# Approximate values from a learned model for possibly hypothetical materials (not simulated directly)

1. Cu2InS3 (space group Cc, No. 9): ML-DFT (r2SCAN) room-temperature resistivity 35.3 μΩ·cm
2. PuGaFe3C2 (space group P2/c): ML-DFT (PBEsol) room-temperature resistivity 118 μΩ·cm
3. Ta4Nb3 (space group R-3m, No. 166): ML-DFT (r2SCAN) room-temperature resistivity 18.7 μΩ·cm
4. Zr2GaSi (space group P-3m1, No. 164): ML-DFT (r2SCAN) room-temperature resistivity 26.7 μΩ·cm
5. CoNb2N2 (space group C2/c): ML-DFT (r2SCAN) room-temperature resistivity 89 μΩ·cm
6. Ce6ScS8 (space group Fm-3m, No. 225): ML-DFT (r2SCAN) room-temperature resistivity 40.6 μΩ·cm
7. Sr6Ca2Zn6Ge4Pd3 (space group P4/mmm): ML-DFT (r2SCAN) room-temperature resistivity 53 μΩ·cm
8. HfTe (space group Pnma): ML-DFT (r2SCAN) room-temperature resistivity 73 μΩ·cm
9. Y2RhGe2 (space group C2/m, No. 12): ML-PBEsol+SOC room-temperature resistivity 68 μΩ·cm
10. TiNb2N2 (space group C2/c): ML-DFT (r2SCAN) room-temperature resistivity 50 μΩ·cm
11. Ni2Be3Si (space group R-3m): ML-DFT (r2SCAN) room-temperature resistivity 11.9 μΩ·cm
12. Ga2Cu4Ag9Au2 (space group I4/mmm): ML-DFT (PBEsol) room-temperature resistivity 5.6 μΩ·cm
13. Zr2Ir9Zn (space group P4/mmm, No. 123): ML-PBEsol+SOC room-temperature resistivity 33.8 μΩ·cm
14. Eu2MgZn (space group P4/mmm): ML-DFT (r2SCAN) room-temperature resistivity 31.1 μΩ·cm
15. La2Al6Zn5Cu2 (space group R3): ML-DFT (PBEsol) room-temperature resistivity 19.7 μΩ·cm
16. scandium hexaboride (ScB6) (space group R-3m, No. 166): ML-DFT (r2SCAN) room-temperature resistivity 18.2 μΩ·cm